Estimates, from a fitted model

For each compound: ML-estimated thermal conductivity [W/m·K]; ML-estimated energy of formation [eV/atom]; ML-estimated Youngs modulus [gigapascals]; ML-estimated polycrystalline bulk modulus [GPa]; ML-estimated Debye temperature [K]
CdTiS3 (cadmium titanium sulfide), 1.16 -1.1 69 71 280
Cs3Sr3AgBr10, 0.379 -2.1 20.9 17.8 139
NiPSi, 15.7 -0.43 196 137 517
BrIO3, 1.11 -0.24 30.3 19.7 185
KPS2, 1.75 -0.79 18.8 14.6 200
K3Cd4AgP4, 1.40 -0.40 57 37.7 234
BaSnS3 (barium tin sulfide), 1.02 -1.4 68 53 269
Sc0.67Sn0.33P0.86O0.13, 4.22 -1.3 121 74 360
BiAgO2 (bismuth silver oxide), 1.75 -0.8 53 63 192
Lu2O21Si6Y2Yb2, 4.42 -3.5 191 154 496
Cd8O7S, 3.74 -1.3 103 125 300
RbMgSb (rubidium magnesium antimonide), 3.01 -0.67 35.3 23.6 216
NaF0.03Cl0.97, 5.1 -2.1 35.8 25.6 316
Al0.59Ga0.41As (aluminum gallium arsenide), 17.5 -0.53 107 75 361
Bi1.53Sb0.47Se3, 0.62 -0.27 42.7 39.0 169
AlKCr2O8 (aluminum potassium chromium oxide), 3.48 -2.1 57 33.8 375